{"formula": "(10-11)-oriented Rh2HfP2 surface", "sg": "No. 164", "xc": "ML-r2SCAN", "E_vac − EF [eV]": 4.41}